ML estimates for real and hypothetical materials:

Formula  Space group  Functional  Remark  Result
amorphous Si89Ti11 oxide  -  ML-r2SCAN+rVV10  a learned potential made the glass  average bond length 1.640 Å
K2CaSbH  P4/mmm  ML-r2SCAN shifted to the HSE06 gap  -  zero-frequency electronic refractive index 2.43